Machine-learning estimates, not calculations

Task: estimate the ML-r²SCAN+rVV10 result for Pmc21 InGaN2(100) [wurtzite (11-20)] on F-43m BeTe(110).
Answer: work of separation per unit area 1.06 J m⁻²

Q: What does ML-r²SCAN+rVV10 give for I4/mcm Hf2Ge(112) on R-3m Ti5Al2C3(0001)?
A: The work of separation per unit area is 3.93 J m⁻².

Q: What does ML-r²SCAN+rVV10 give for an orthorhombic NiGe(101)/tetragonal La₂O₂Te(103) stack (remark: this method failed a lab check: work of separation)?
A: The work of separation per unit area is 1.1 J m⁻².

Q: What does ML-r²SCAN+rVV10 give for a cubic LaMg(100)/orthorhombic K₂PtS₂(011) stack (remark: this method failed a lab check: work of separation)?
A: The work of separation per unit area is 0.73 J m⁻².

Task: estimate the ML-r²SCAN+rVV10 result for an orthorhombic NiSi(001)/trigonal SiTe₂(0001) stack.
Answer: work of separation per unit area 1.21 J m⁻²

Task: estimate the ML-r²SCAN+rVV10 result for a tetragonal TiGa₃(001)/cubic Ti₃AlC(100) stack.
Answer: work of separation per unit area 3.18 J m⁻²

Task: estimate the ML-r²SCAN+rVV10 result for a hexagonal Ta₂GaC(0001)/tetragonal TlInTe₂(110) stack (remark: this method failed a lab check: work of separation).
Answer: work of separation per unit area 2.49 J m⁻²

Q: What does ML-r²SCAN+rVV10 give for a cubic Co₂MnGe(100)/tetragonal MoSi₂(001) stack?
A: The work of separation per unit area is 4.5 J m⁻².

Q: What does ML-r²SCAN+rVV10 give for a cubic GaSb(110)/rhombohedral Cr₂O₃(0001) stack?
A: The work of separation per unit area is 0.69 J m⁻².

Q: What does ML-r²SCAN+rVV10 give for a rhombohedral PdCoO₂(01-12)/TaN(11-20) [P-62m] stack?
A: The work of separation per unit area is 2.37 J m⁻².

Task: estimate the ML-r²SCAN+rVV10 result for an orthorhombic SrBi₂Ta₂O₉(100)/tetragonal BaWO₄(001) stack.
Answer: work of separation per unit area 1.02 J m⁻²

Q: What does ML-r²SCAN+rVV10 give for a cubic LaNi₂(100)/monoclinic TaSb₂(20-1) stack?
A: The work of separation per unit area is 2.26 J m⁻².

Q: What does ML-r²SCAN+rVV10 give for a cubic GdSb(100)/orthorhombic In₄Se₃(010) stack (remark: this method failed a lab check: work of separation)?
A: The work of separation per unit area is 0.43 J m⁻².

Task: estimate the ML-r²SCAN+rVV10 result for Pm-3m LaMg(110) on Pbam Ca2SnO4(101) (remark: this method failed a lab check: work of separation).
Answer: work of separation per unit area 2.21 J m⁻²

Task: estimate the ML-r²SCAN+rVV10 result for a rhombohedral LiRhO₂(0001)/hexagonal MoS₂(0001) stack.
Answer: work of separation per unit area 0.42 J m⁻²

Task: estimate the ML-r²SCAN+rVV10 result for a cubic Na(110)/cubic Th(111) stack.
Answer: work of separation per unit area 0.84 J m⁻²